Machine-learning estimates, not calculations

ML-predicted HSE06 predicts that Sn on Al's site next to Te on As's site in zinc-blende AlAs has a binding energy at E_F = the conduction band's bottom of 0.05 eV.
ML-HSE06 gives C on F's site next to Sb on Ca's site in fluorite CaF2 a binding energy (positive if they attract) (C_F(-1) + Sb_Ca(+1) → C_F–Sb_Ca(0)) of 2.74 eV.
ML-predicted HSE06 gives Sc substituting for Hf adjacent to a single Lu atom replacing Hf in polar orthorhombic HfO2 a binding energy of the 0 complex of 0.83 eV.
ML-HSE06 predicts that the nearest-neighbour pair of As on the N sublattice and one Be atom in place of a host Al atom in wurtzite AlN has a binding energy evaluated at the valence band's top of 3.08 eV.
estimated HSE06 predicts that a complex of Li at an interstitial site and the Al_Cu substitutional defect at nearest-neighbour separation in cuprite Cu2O has a charge-neutral pair binding energy of -0.23 eV.
ML-predicted HSE06 gives a complex of iron in place of one lanthanum atom and an extra, interstitial oxygen atom in hexagonal La2O3 (remark: shallow levels aren't counted) an energy of the +1/0 transition below the conduction band bottom of 4.29 eV.
surrogate HSE06 predicts that P on interstitial sites with charge +3 in YOF (rhombohedral) has an activation energy for migration of 1.57 eV.
ML-estimated HSE06 gives Fe_int carrying total charge +3 in SnO (tetragonal) a migration barrier of 0.78 eV.
ML-predicted HSE06 predicts that the Ba_Si-P_Si complex in alpha-quartz SiO2 (remark: shallow levels aren't counted) has a 0/-1 level relative to the VBM of 2.53 eV.
surrogate HSE06 predicts that an extra C atom between lattice sites and the Sb_C substitutional defect on neighbouring sites in diamond (remark: shallow levels aren't counted) has a 0/-1 thermodynamic level (from VBM) of 4.06 eV.
ML-predicted HSE06 predicts that the nearest-neighbour configuration of a single Zr atom replacing Al and the C_i defect in θ-Al2O3 in C2/m has a binding energy (positive if they attract) (between neutral defects) of 2.23 eV.
ML-predicted HSE06 gives a complex of Hf on the Sn site and In substituting for Sn in rutile SnO2 in P42/mnm a E_B (neutral) of 0.33 eV.
estimated HSE06 predicts that the Au_C-Be_Si pair in 4H-SiC has a stabilization energy of the pair in Au_C(+1) + Be_Si(0) → Au_C–Be_Si(+1) of 3.17 eV.
surrogate HSE06 predicts that the Ba_Ga-F_O complex in β-Ga2O3 in C2/m has a charge-conserving binding energy for Ba_Ga(0) + F_O(+1) → Ba_Ga–F_O(+1) of 0.74 eV.
ML-r2SCAN gives the Mn interstitial in the +1 charge state in wurtzite GaN a hopping barrier for long-range diffusion of 1.2 eV.
ML-predicted HSE06 gives the 1NN complex of a single Ga atom replacing Ge with an extra Ge atom between lattice sites in germanium a E_B (neutral) of 1.24 eV.
ML-HSE06 predicts that Au on Si's site next to Fe on Si's site in diamond cubic Si in Fd-3m has a fixed-charge binding energy for Au_Si(-1) + Fe_Si(0) → Au_Si–Fe_Si(-1) of 1.12 eV.
ML-estimated HSE06 predicts that Cl substituting for O next to substitutional Sr on the Sc sublattice in bixbyite Sc2O3 has a binding energy associated with Cl_O(0) + Sr_Sc(-1) → Cl_O–Sr_Sc(-1) of 0.4 eV.
estimated HSE06 gives a nearest-neighbor pair of substitutional O on the Zn sublattice and Hf substituting for Zn in wurtzite ZnO in P63mc (remark: shallow levels aren't counted) an energy of the +2/+1 transition above the valence band top of 1.34 eV.
ML-predicted HSE06 predicts that Si migration by the interstitial mechanism in ZnS in F-43m (zinc-blende, charge 0) has a migration energy of 0.82 eV.
estimated r2SCAN gives Pt in interstitial configuration, q = 0 in ZnSe in F-43m (zinc-blende) a migration barrier of 0.67 eV.
ML-estimated HSE06 predicts that a single Li interstitial in the first coordination shell of the Na-on-Si substitution in β-Si3N4 has a fixed-charge binding energy (q = -2) of 2.71 eV.
ML-estimated HSE06 gives substitutional K on the Hf site directly beside substitutional Mo on the Si site in zircon-type HfSiO4 a binding energy at E_F = the valence band's top of -0.65 eV.
ML-HSE06 gives a Na atom at an interstitial site next to an extra, interstitial W atom in tungstenite (WS2) in P63/mmc a binding energy (positive if they attract) (Na_i(+1) + W_i(+1) → Na_i–W_i(+2)) of -0.35 eV.